{"compound": "tetragonal AgGaS₂(101) contacted by hexagonal Re(101̄1)", "method": "ML-r2SCAN+rVV10 with HSE06 band edges", "remark": "this method failed a lab check", "electron barrier [eV]": 0.76}